| Compound | Symmetry | System | Theory | Remark | Result |
|---|---|---|---|---|---|
| Ba7HfIn6Se18 | No. 148 | native selenium interstitial | ML-r²SCAN with HSE06 band edges | further charges may be stable | (-/0) CTL above the VBM 1.65 eV |
| NbSc14Zr14O51 | No. 1 | - | ML-r2SCAN meta-GGA | - | electron effective mass m* 9.8 m₀ |